Formula; Space group; Method; Refractive index at a wavelength of 589 nm
As1 Be2 In1; P213, No. 198; ML-r2SCAN+rVV10 shifted to the HSE06 gap; 4.60
Bi1 In1 S3; Pna21, No. 33; ML-r2SCAN shifted to the HSE06 gap; 3.28
Li2CaYO4; I-42m; ML-r2SCAN+U shifted to the HSE06 gap; 2.01
C12 F8 O2; P21/c, No. 14; ML-r2SCAN+rVV10 shifted to the HSE06 gap; 2.00